Estimates for ideal, clean interfaces

monoclinic ScNbO₄(110) on top of monoclinic InTaO₄(110)
functional: ML-r2SCAN+rVV10
work of separation: 2.92 J/m²

monoclinic Ni₃Sn₄(201̄) on top of β-ZrMo₂O₈(201̄)
functional: ML-r2SCAN+rVV10
remark: this method failed a lab check: work of separation
work of separation: 0.71 J/m²